This document contains no calculations or measurements, only machine-learned estimates of what each named method would give. Some random noise has been added.

For reference, the ML-predicted HSE06 trapping energy (energy released when the neutral cluster binds one more neutral interstitial) for the Ta_i defect trapped by the Sn3V complex in Ge is 2.5 eV.
The ML-predicted r2SCAN+rVV10 value of the work of separation after relaxation for Mo-ended Mo2B(001) (CuAl2 structure) covered first with S impurities at 1.2e15 cm⁻² and then with Y(0001) (remark: this method has passed no lab check, and failed one on pairs that react) is 1.9 J/m2.
Density functional theory with ML-predicted HSE06 puts the pairing energy (isolated neutral defects minus neutral pair, positive if bound) for a single S atom replacing Ge and Mg occupying one Si site on neighbouring sites in SiGe (F-43m) at about 2.4 eV.
The ML-predicted r2SCAN data give the energy of segregation (dopant at the optimal interface site minus dopant in the semiconductor) for the Ni4B3/Si(001) interface with the Pt interstitial (remark: an idealized interface) as -2.5 eV.
The ML-predicted HSE06 data give the complex binding energy (sum of the two neutral formation energies minus that of the neutral pair) for SiGe, ordered as zinc blende (the real alloy is random) with the N_Si substitutional defect sitting right next to one Ru atom in an interstitial position as 0.9 eV.
If ML-predicted r2SCAN is used for Cr(110) on SiO2(101) (α-cristobalite structure) with 4.9e14 N atoms per square centimetre between them (remark: not checked against measurements), the resulting impurity-modified work of separation is about 0.2 J/m2.
The short answer is that the ML-predicted HSE06 binding energy (cost of moving the two defects far apart, all species neutral) for a complex of C substituting for Mo and Sr on the Mo sublattice at nearest-neighbour separation in monolayer MoS2 is 1.5 eV.
Within the ML-predicted HSE06 approximation, the defect-pair binding energy for the O_Si substitutional defect and an extra Cl atom between lattice sites side by side in silicon (remark: all defects neutral) takes the value 3.3 eV.
ML-predicted r2SCAN puts the segregation energy (best interface site versus semiconductor bulk, negative values favour pile-up) for the VGe2/Si(110) interface with S on the Si sublattice (remark: an idealized interface) at -2.8 eV.
Density functional theory with ML-predicted HSE06 puts the defect-pair binding energy (all species neutral, positive for attraction) for the As-on-Ge substitution in the first coordination shell of the Co_i defect in germanium at 0.4 eV.
